Machine-learning estimates, not calculations

| Crystal | Theory | Remark | Separation work [J/m^2] |
|---|---|---|---|
| cubic Ti$_{3}$AlN(110) deposited on cubic Cu$_{2}$O(110) | ML-r2SCAN+rVV10 | this method failed a lab check: work of separation | 3.84 |